## SrMoON2 in P1
ML-HSE06 hybrid DFT results
ion-clamped dielectric constant: 7.8

## Ba4SrZr5O15 in R3
ML-r2SCAN meta-GGA results
ion-clamped dielectric constant: 4.4

## BaRbNF5 in Cm
ML-HSE06 hybrid DFT results
ion-clamped dielectric constant: 2.1

## BaCa6O(PO4)4 in R-3m
ML-r2SCAN meta-GGA results
ion-clamped dielectric constant: 2.9

## Sr2Lu2TaCl3O6 in P2_1
ML-r2SCAN meta-GGA results
ion-clamped dielectric constant: 3.6

## NdMoReO8 in P2_1/c
ML-HSE06 hybrid DFT results
ion-clamped dielectric constant: 3.2

## CdFeSi2O6 in C2/c
ML-HSE06 hybrid DFT results
ion-clamped dielectric constant: 3.1

## GaF3 in P-3
ML-r2SCAN and HSE06 results
ion-clamped dielectric constant: 2.1

## Ca5Sn2P6 in Pbam
ML-r2SCAN and r2SCAN+rVV10 results
ion-clamped dielectric constant: 9

## Ca2GeS4 in Pnma
ML-r2SCAN and r2SCAN+rVV10 results
ion-clamped dielectric constant: 4.3

## Sb3Te3AsS3 in Pm
ML-HSE06 hybrid DFT results
ion-clamped dielectric constant: 18

## KYSe2 in R-3m
ML-r2SCAN meta-GGA results
clamped-ion permittivity ε∞ computed with the r2SCAN functional: 5.0

## KRbMgCdS4O14 in P-1
ML-HSE06 hybrid DFT results
ion-clamped dielectric constant: 2.4

## Cs2TaSI5 in I4mm
ML-HSE06 hybrid DFT results
ion-clamped dielectric constant: 4.2

## LaSc(BO3)2 in R-3
ML-HSE06 hybrid DFT results
ion-clamped dielectric constant: 3.3

## ZnCrUS4 in Imma
ML-r2SCAN+U and HSE06 results
ion-clamped dielectric constant: 6.7

## Rb3SbSe4 in R3c
ML-r2SCAN and r2SCAN+rVV10 results
ion-clamped dielectric constant: 4.1

## MgAl2Se4 in R-3m
ML-HSE06 hybrid DFT results
ion-clamped dielectric constant: 5.3

## Ni3WO6 in R3
ML-HSE06 hybrid DFT results
ion-clamped dielectric constant: 5.1

## Zn3SnO2F6 in P2/m
ML-r2SCAN and r2SCAN+rVV10 results
ion-clamped dielectric constant: 2.8

## C6H5O4F3 in P-1
ML-r2SCAN meta-GGA results
clamped-ion permittivity ε∞ computed with the r2SCAN functional: 2.4

## WMo3O4S4 in P3m1
ML-HSE06 hybrid DFT results
ion-clamped dielectric constant: 9

## Cr3B7O13Br in F-43c
ML-PBEsol+U, on the structure from r2SCAN+U results
ion-clamped dielectric constant: 3.7

## SrCu2Te2 in Pnma
ML-r2SCAN meta-GGA results
ion-clamped dielectric constant: 10

## MgCF6 in R-3
ML-r2SCAN meta-GGA results
clamped-ion permittivity ε∞ computed with the r2SCAN functional: 1.9

## CsRb3Ba4Fe2Nb6O24 in R3m
ML-PBEsol+U results
ion-clamped dielectric constant: 6.0

## YBO4 in P21/c
ML-r2SCAN and HSE06 results
ion-clamped dielectric constant: 3.2

## Gd3YHf3O11 in P1
ML-r2SCAN meta-GGA results
clamped-ion permittivity ε∞ computed with the r2SCAN functional: 5.7

## CdSiHgSe4 in P1
ML-r2SCAN meta-GGA results
clamped-ion permittivity ε∞ computed with the r2SCAN functional: 7.0

## Cu2Ti3O7 in P-1
ML-HSE06 hybrid DFT results
ion-clamped dielectric constant: 5.3

## Ba2RaPoBiPd in P2_1/c
ML-r2SCAN meta-GGA results
clamped-ion permittivity ε∞ computed with the r2SCAN functional: 10

## KLuNiO3 in Cmcm
ML-r2SCAN+U and HSE06 results
ion-clamped dielectric constant: 3.4